Compound	Symmetry	Functional	Estimated bandgap [eV]
monoclinic YFe12Si5Rh3	P2/m	ML-r2SCAN	0.00